These calculated values have been blurred a little, so none is exact

## monoclinic hafnium oxide, N_O-Mg_Hf pair
approximate HSE06 results
(+/2+) CTL above the VBM: 1.52 eV

## monoclinic ZrO2 (space group P21/c), Ti on Zr's site next to interstitial F
approximate HSE06 results
remark: Ti_Zr–F_i(+1) can rearrange into a lower defect; Ti_Zr–F_i(+1) is lower with its parts further apart; the host may rearrange around Ti_Zr–F_i(+1); a lower state of Ti_Zr–F_i(+1) may be missing; the host may rearrange around Ti_Zr–F_i(0); Ti_Zr–F_i can rearrange into a lower defect
(0/+) CTL above the VBM: 0.52 eV